Properties predicted by machine learning:

Formula & Space group & Case & Method & Remark & Result \\
\hline
hexagonal zinc metal (Zn) & P63/mmc & dilute Ni solute & ML-r²SCAN & - & heat of solution with respect to the pure elemental solute -0.16 eV \\
monoclinic Dy6BiSb3P2 & C2/m & - & ML-r2SCAN+rVV10 & 4f levels left out & estimated electronic band gap 0.00 eV \\
tetragonal Cs15Rb2Au3S10 & P4/n & - & ML-r2SCAN+rVV10 & - & effective mass of electrons 0.71 m_e \\
amorphous SiO2/HfO2 with an oxide layer of 75% Nb and 25% Bi & - & - & ML-r²SCAN & a learned potential made the glass; this method failed a lab check; the HfO2 is largely crystalline & V_t shift -0.341 V \\
a-Hf0.75Ti0.25O0.8N0.8 & - & - & ML-r²SCAN & a learned potential made the glass & static k value 27.3 \\
HfSi2H4SO3F & P-1 & - & ML-r2SCAN+rVV10 & - & rigidity modulus 13.9 GPa \\
Sc7GeSe5 & P312 & (11-20) surface & ML-r²SCAN & - & work function 3.11 eV \\
YbNiBi & F-43m & (110) surface & ML-r2SCAN+rVV10 & - & work function 3.74 eV \\
interface of β-Al0.5In0.5GaO3 with β-Al0.25In0.5Ga1.25O3 (substrate: β-Ga2O3(010)) & - & - & an ML model of a dielectric-dependent hybrid + SOC & this method failed a lab check & valence band step from β-Al0.25In0.5Ga1.25O3 to β-Al0.5In0.5GaO3 0.07 eV \\
R-3m CaCN2(01-12) on Pnma NiSi(001), fit 2 & - & - & ML-r2SCAN+rVV10 & this method failed a lab check & work of interfacial separation 1.15 J/m² \\
tetragonal MgPdZn2 & I4/mmm & - & ML-r²SCAN & - & formation energy per atom -0.40 eV/atom \\
monoclinic C14H10Cl2N2Pd & C2/c & - & ML-r2SCAN+rVV10 & - & estimated electronic band gap 2.17 eV \\
monoclinic BaAg2GeF8 & P2/m & - & ML-r²SCAN & - & effective mass of electrons 0.57 m_e \\
interface of In0.5Al0.5P with In0.875Ga0.125As0.3125P0.6875 (substrate: GaAs(110)) & - & - & ML-HSE06 + SOC & this method failed a lab check & valence band step from In0.875Ga0.125As0.3125P0.6875 to In0.5Al0.5P -0.69 eV \\
film of P6/mmm YCu5 (0001) on P63/mmc Cr2AlZr (0001) & - & - & ML-r2SCAN+rVV10 & this method failed a lab check & work of interfacial separation 3.52 J/m² \\
MoNi3 on Ge(001) & - & - & ML-r²SCAN & - & areal energy density of the interface 0.60 J/m² \\